Estimated by a model fitted to DFT

## AlN, Zn(Al)-O(i) pair
estimated hybrid DFT (HSE06) results
pair binding energy (neutral defects, energy cost of separating the pair): 0.65 eV

## monoclinic HfO2 (P2_1/c, No. 14), migration of the C interstitial, charge state 0
ML-DFT (r2SCAN) results
migration barrier: 2.09 eV

## ZnTe, migration of the Lu interstitial, charge state +3
ML-predicted DFT (r2SCAN) results
migration barrier: 1.34 eV

## α-Al2O3, P(O)-Sc(Al) pair
ML-hybrid DFT (HSE06) results
remark: shallow levels aren't counted
(0/+) defect level below the bottom of the conduction band: 5.22 eV